Neural-network predictions (not calculations).

| formula | space group | system | functional | surface formation energy [J/m^2] |
|---|---|---|---|---|
| Ir2Ga | I4/mmm | (110) surface | ML-r²SCAN | 1.88 |
| tantalum(III) nitride | P-6m2, hexagonal | (20-21) facet | ML-GGA-PBEsol | 3.34 |
| Dy2Co2Sn | C2/c, monoclinic | (010) facet | ML-r²SCAN | 1.29 |
| La2Ir2Ga | Cmce, orthorhombic | (131) facet | ML-r²SCAN | 1.01 |
| La6CoRhPt2 | R3, rhombohedral | (01-12) facet | ML-r²SCAN | 0.74 |
| Ca3YPt4 | Pm | (012) surface | ML-r²SCAN | 0.99 |
| Hf2MnZn | P4/mmm | (001) surface | ML-r²SCAN | 1.73 |
| CdGa2SnN4 | I-42m, tetragonal | (110) facet | ML-r²SCAN | 1.68 |